Compound  Functional  Remark  Hole barrier from the first layer into the second [eV]
LaSc0.25Al0.75O3/BiSc0.75Al0.25O3 grown on SrHfO3(001)  an ML model of a dielectric-dependent hybrid with spin–orbit coupling  this method failed a lab check  -0.7
KNb0.75Sb0.25O3/K0.5Na0.5SbO3 on NdGaO3(001)  an ML model of a dielectric-dependent hybrid with spin–orbit coupling  this method failed a lab check  0.4
NaTaO3/KTa0.5Sb0.5O3 on PbHfO3(001)  an ML model of a dielectric-dependent hybrid with spin–orbit coupling  this method failed a lab check  0.3
β-AlIn0.25Ga0.75O3/β-Al1.5In0.25Ga0.25O3 on β-Al1.25In0.25Ga0.5O3(001)  an ML model of a dielectric-dependent hybrid with spin–orbit coupling  this method failed a lab check  0.2
β-Ga1.25Al0.75O3/β-Ga0.75Al1.25O3 grown on β-Al0.5In0.25Ga1.25O3(−201)  an ML model of a dielectric-dependent hybrid with spin–orbit coupling  this method failed a lab check  0.2
SrZrO3/SrSnO3 grown on SrSnO3(001)  an ML model of a dielectric-dependent hybrid with spin–orbit coupling  this method failed a lab check  0.1
Ag0.5K0.5NbO3/Sr0.5Pb0.5Sn0.5Ge0.5O3 grown on SrTiO3(001)  an ML model of a dielectric-dependent hybrid with spin–orbit coupling  this method failed a lab check  -0.2
PbTiO3/Ca0.5Pb0.5SnO3 on NaTa0.75Sb0.25O3(001)  an ML model of a dielectric-dependent hybrid with spin–orbit coupling  this method failed a lab check  0.3
KNbO3/BaGe0.5Sn0.5O3 grown on PbZr0.75Ti0.25O3(001)  an ML model of a dielectric-dependent hybrid with spin–orbit coupling  this method failed a lab check  0.2
La0.5Bi0.5Al0.5Sc0.5O3/PbTiO3 grown on SrHf0.25Ti0.75O3(001)  an ML model of a dielectric-dependent hybrid with spin–orbit coupling  this method failed a lab check  -0.5
KTaO3/AgNbO3 on Sr0.5Ca0.5HfO3(001)  an ML model of a dielectric-dependent hybrid with spin–orbit coupling  this method failed a lab check  -0.8
La0.5Bi0.5Ga0.5In0.5O3/PbTiO3 grown on GdScO3(001)  an ML model of a dielectric-dependent hybrid with spin–orbit coupling  this method failed a lab check  -0.4
β-Ga1.5Al0.5O3/β-Al0.5In0.25Ga1.25O3 grown on β-Al0.75Ga1.25O3(−201)  an ML model of a dielectric-dependent hybrid with spin–orbit coupling  this method failed a lab check  -0.2
β-Al0.75In0.5Ga0.75O3/β-Al0.25In0.25Ga1.5O3 grown on β-Al0.5Ga1.5O3(001)  an ML model of a dielectric-dependent hybrid with spin–orbit coupling  this method failed a lab check  0.1
KTa0.5Nb0.5O3/La0.5Bi0.5Al0.25Sc0.75O3 on LaSc0.5Lu0.5O3(001)  an ML model of a dielectric-dependent hybrid with spin–orbit coupling  this method failed a lab check  -0.4
β-Ga2O3/β-Al0.5In0.5GaO3 on β-Al0.75In0.25GaO3(−201)  an ML model of a dielectric-dependent hybrid with spin–orbit coupling  this method failed a lab check  -0.4
SrZr0.5Ti0.5O3/KNb0.25Sb0.75O3 on SrTiO3(001)  an ML model of a dielectric-dependent hybrid with spin–orbit coupling  this method failed a lab check  0.5
β-Al1.25In0.5Ga0.25O3/β-Ga1.5Al0.5O3 grown on β-Al0.25Ga1.75O3(010)  an ML model of a dielectric-dependent hybrid with spin–orbit coupling  this method failed a lab check  -0.2
β-Al0.75Ga1.25O3/β-AlGaO3 on β-Ga2O3(001)  an ML model of a dielectric-dependent hybrid with spin–orbit coupling  this method failed a lab check  0.1
AgNbO3/LaIn0.5Al0.5O3 grown on SrTiO3(001)  an ML model of a dielectric-dependent hybrid with spin–orbit coupling  this method failed a lab check  1.1
PbTiO3/LaY0.25Al0.75O3 grown on K0.5Ag0.5NbO3(001)  an ML model of a dielectric-dependent hybrid with spin–orbit coupling  this method failed a lab check  1.1
β-Ga0.5Al1.5O3/β-Al0.25In0.5Ga1.25O3 grown on β-In0.25Ga1.75O3(001)  an ML model of a dielectric-dependent hybrid with spin–orbit coupling  this method failed a lab check  -0.4
KNbO3/SrZrO3 grown on LaScO3(001)  an ML model of a dielectric-dependent hybrid with spin–orbit coupling  this method failed a lab check  0.7
β-Ga1.75In0.25O3/β-Al1.25In0.5Ga0.25O3 grown on β-Ga2O3(−201)  an ML model of a dielectric-dependent hybrid with spin–orbit coupling  this method failed a lab check  0.0